Note: every value here is a machine-learned estimate of the named method's result; none was calculated or measured. Some random noise has been added.

With exchange and correlation described by ML-predicted DFT-HSE06, the binding energy (positive if they attract) (between neutral defects) for the Fe-Ti pair (Fe_i–Ti_i) in cuprite (cuprous oxide) is 1.5 eV.
Note that the ML-predicted DFT-r2SCAN relaxed separation energy per unit area for Mo-terminated cubic perovskite-type SrMoO3(001) covered first with F at a dose of 9.6e14 cm^-2 and then with Sb(0001) (remark: not checked against measurements) is about 0.0 J/m².
With ML-predicted r²SCAN+rVV10, the relaxed film-substrate work of separation for rutile-type RuO2(100) covered first with B at a coverage of 1 ML and then with Pd(111) (remark: this method has passed no lab check, and failed one on pairs that react) is 3.10 J/m².
Density functional theory with ML-predicted DFT-r2SCAN puts the dopant segregation energy for the Ga/Si(110) interface with the As_Si substitutional defect (remark: an idealized interface) at about -1.0 eV.
Q: What is the ML-predicted DFT-r2SCAN bulk-to-interface transfer energy (dopant energy at the best interface site minus that in the semiconductor) for Au at an interstitial site at the AlO1.29N0.14/Si(100) interface (remark: an idealized interface; a learned potential made the glass)? A: -0.8 eV.
Going by ML-predicted DFT-HSE06, the binding energy (positive if they attract) (between neutral defects) for In-site Ti adjacent to the Al interstitial (Ti_In–Al_i) in CuAu-I ordered In0.5Ga0.5As (P-4m2, ordered alloy) should be 0.49 eV.
Checked the ML-predicted DFT-r2SCAN relaxed interfacial work of separation for a film of Bi(0001) on B-terminated aluminium diboride-type ZrB2(0001) with 1.14 ML of O at the interface (remark: not checked against measurements) and got about 0.2 J/m².
The ML-predicted DFT-r2SCAN number for the segregation energy (dopant energy at the best interface site minus that inside the semiconductor) of the Se_Ge substitutional defect in the interfacial region of TiSi2/Ge(100) (remark: an idealized interface) is -2.72 eV.
Within the ML-predicted DFT-HSE06 approximation, the total binding energy (energy released on assembling the neutral cluster from isolated neutral defects) for the dopant-decorated vacancy C3GeV in Si takes the value 1.8 eV.
ML-predicted DFT-HSE06 E_bind for neutral defects (isolated defects minus complex) for the N–O complex (N_As–O_i) in gallium(III) arsenide: 0.9 eV.
For the Ag(111)/HfO2(001) (baddeleyite type) stack with 7.6 H atoms per square nanometre between the layers (remark: this method failed a lab check: a work of adhesion's change between two substrates), ML-predicted r²SCAN+rVV10 gives the work of separation after relaxation as about 0.84 J/m².
The ML-predicted DFT-HSE06 prediction for the interstitial-to-cluster binding energy of one Zr atom in an interstitial position bound to a single Ga3V defect in Ge (germanium) (remark: all defects neutral) is about 2.5 eV.
In ML-predicted DFT-HSE06, the pairing energy (isolated neutral defects minus neutral pair, positive if bound) associated with a complex of a single Cl atom replacing S and P at a site normally held by W at nearest-neighbour separation in 1L-WS2 is 3.5 eV.
Within ML-predicted DFT-r2SCAN, the energy of segregation (dopant at the optimal interface site minus dopant in the semiconductor) for an interstitial Mn atom at an interface site in the Sc3Si5 (AlB2 type with ordered vacancies)/Ge(100) stack (remark: an idealized interface) comes to about -4.1 eV.
Going by ML-predicted DFT-HSE06, the binding energy Eb (positive if bound) for neutral defects for interstitial O next to interstitial O in zinc-blende ZnSe (F-43m) should be 1.6 eV.
For reference, the ML-predicted DFT-r2SCAN segregation energy (negative when the best interface site is more stable than a site inside the semiconductor) for an interstitial B atom where LaGe meets Si(111) (remark: an idealized interface) is about -2.9 eV.
